Estimates, from a fitted model

ML-estimated elastic constant C11 [GPa]
Zn0.99Fe0.01O2H2, 61
Br20CaCs9Tb3, 28.5
Ga3N7Sr2Zn4, 225
Zn0.18Al0.82, 114
Br6Rb2Re, 21.7
Cd2.43Fe0.1175Cu0.3525Ba0.12Al1.98Ge3O12, 206
cubic HoNiTb4 (F-43m), 68
Ca0.96Sr0.04, 26.8